Surrogate-model predictions

w-AlN, La on Al's site next to interstitial H | ML-HSE06 (remark: shallow levels aren't counted) | thermodynamic charge transition level (+1/-1) from the valence band: 3.5 eV
α-Al2O3 in R-3c, Fe on Al's site next to interstitial Cu | estimated HSE06 | binding energy (positive if they attract) (Fermi level at the valence band's top): -1.5 eV
4H-SiC, nearest-neighbor pair of the silicon vacancy and strontium substituting for carbon | ML-predicted HSE06 | binding energy with the Fermi level at the conduction band's bottom: 2.71 eV
cubic BN, substitutional gallium on the nitrogen sublattice next to manganese in place of one boron atom | estimated HSE06 (remark: shallow levels aren't counted) | 0/-1 level, VBM-referenced: 3.48 eV
bixbyite Y2O3, As on the O site paired with a O vacancy carrying total charge +3 | estimated HSE06 | migration energy: 2.11 eV
monoclinic ZrO2, Zn replacing a Zr atom beside Zn at a Zr site | ML-estimated HSE06 | binding energy of the pair in charge state -1: 1.29 eV
Hf0.5Zr0.5O2 in hafnia's polar orthorhombic form, with Hf and Zr in alternate (001) planes, single Zr vacancy in the first coordination shell of Na at an interstitial site | surrogate HSE06 | binding energy (Fermi level at the host's own trapped hole's level): 1.69 eV
silicon, complex of interstitial sodium and interstitial silicon | ML-predicted HSE06 | binding energy for E_F pinned at the conduction band's bottom: 1.23 eV
crystalline InGaZnO4, with Ga and Zn ordered in rows, Se_int in charge state +2 | ML-estimated r2SCAN | diffusion barrier: 1.2 eV
rutile GeO2, H in interstitial configuration, q = -1 | ML-estimated r2SCAN | diffusion barrier: 0.79 eV
zinc-blende GaAs, F_As-Ga_i pair | surrogate HSE06 | pair binding energy at total charge +3: 0.82 eV
ZrSiO4 in I41/amd, nearest-neighbor pair of a Te_O substitution and an oxygen atom occupying a silicon site | surrogate HSE06 | binding energy (positive if they attract) (O_Si(0) + Te_O(0) → O_Si–Te_O(0)): 2.61 eV
HfO2 in Pca21, Li at a site normally held by Hf adjacent to the Co_i defect | ML-predicted HSE06 | pair binding energy (Li_Hf(-3) + Co_i(+1) → Li_Hf–Co_i(-2)): 1.58 eV
litharge-type SnO, one As atom in place of a host O atom next to the C_i defect | ML-HSE06 | binding energy for E_F pinned at mid-gap: 1.04 eV
germanium, S-on-Ge substitution adjacent to the O interstitial | ML-HSE06 | complex binding energy, S_Ge(+2) + O_i(0) → S_Ge–O_i(+2): 0.46 eV
wurtzite ZnO, single Sn atom replacing Zn as a nearest neighbour of interstitial Li | ML-HSE06 (remark: shallow levels aren't counted) | position of the +3/+1 level above the VBM: 1.92 eV
α-quartz SiO2, Na_Si-P_Si pair | estimated HSE06 (remark: shallow levels aren't counted) | position of the +2/+1 level above the VBM: 0.49 eV
wurtzite GaN in P63mc, F on N's site next to interstitial vanadium (V, which isn't a vacancy) | ML-estimated HSE06 | binding energy (positive if they attract) (between neutral defects): 1.13 eV
Si2N2O in Cmc21, Sb_Si-Ni_i pair | estimated HSE06 | binding energy (positive if they attract) (Sb_Si(-1) + Ni_i(0) → Sb_Si–Ni_i(-1)): 0.97 eV
ZnS in F-43m, W in interstitial configuration with charge +1, zinc-blende | ML-predicted HSE06 | migration barrier: 1.11 eV
TiO2 in I41/amd, Ge atom at an interstitial site in the 0 charge state, anatase | surrogate r2SCAN | migration energy: 1.04 eV
bixbyite Sc2O3, P occupying one Sc site in the first coordination shell of the Ti_Sc substitutional defect | surrogate HSE06 | charge-neutral pair binding energy: 0.52 eV
CdTe, S interstitial, q = +1, zinc-blende | ML-predicted r2SCAN | migration barrier: 0.75 eV
β-Si3N4, O replacing a N atom beside I on the N site | estimated HSE06 | binding energy for I_N(0) + O_N(-1) → I_N–O_N(-1): 1.52 eV